Surrogate-model predictions

surrogate r2SCAN+rVV10 predicts that a film of CuPd(110) on rock salt-type ZrC(110) (remark: this method has passed no lab check, and failed one on pairs that react) has a W_sep of 3.93 J/m².
surrogate r2SCAN+rVV10 gives Ge(111)/KMgF3(100) a W_sep of 0.27 J/m².
surrogate r2SCAN+rVV10 gives Pd3B(010)/MgPdF6(01-12) (remark: this method failed a lab check: work of separation) a W_sep of 1.62 J/m².
surrogate r2SCAN+rVV10 gives SnS(100)/Ca2AsI(0001) a W_sep of 0.21 J/m².
surrogate r2SCAN+rVV10 gives Mo5Si3(100)/Mo3Si(100) a W_sep of 4.62 J/m².
surrogate r2SCAN+rVV10 predicts that Mo2B(211)/tetragonal PbTiO3(100) (remark: this method failed a lab check: work of separation) has a W_sep of 2.19 J/m².
surrogate r2SCAN+rVV10 gives MgCu2(100)/cubic ZnS(110) (remark: this method failed a lab check: work of separation) a W_sep of 1.14 J/m².